Every entry in this file is a machine-learned estimate of what the listed functional would return, not a calculated or measured result. Some random noise has been added.

[ML-predicted r2SCAN] The work of separation after relaxation for Ta(110)/TiB(101) (FeB structure) with 5.8 atoms of S per square nanometre between film and substrate (remark: not checked against measurements) is 1.8 J m⁻².
What does ML-predicted r2SCAN give for the interfacial work of separation (both surfaces relaxed, impurity retained by the one that binds it more strongly) of a film of TiN(001) on MoB(112) (α-MoB structure) with an amount of B equivalent to 0.44 ML at the interface (remark: not checked against measurements)? 1.93 J m⁻².
Result for Ru(0001) on LiTaO3(10-10) (lithium niobate structure) with H at a dose of 3.6e14 cm^-2 trapped beneath the film (remark: this method failed a lab check: a work of adhesion's change between two substrates), ML-predicted r2SCAN+rVV10 level, work of separation (relaxed, with the impurity staying on whichever surface gives the lower energy): 1.21 J m⁻².
[ML-predicted r2SCAN+rVV10] The relaxed separation work (lower of the values for leaving the impurity on the film or on the substrate) for the CuZn(110)/La2O3(0001) (A-type sesquioxide structure) interface after the addition of a sheet density of 8.6e14 H atoms per cm² (remark: this method failed a lab check: a work of adhesion's change between two substrates) is 0.77 J m⁻².
